Machine-learning estimates, not calculations

1. SiC(100) (F-43m) on SrSe(100) (Fm-3m): estimated r²SCAN+rVV10 ideal work of separation (W<sub>sep</sub>) 2.04 J/m^2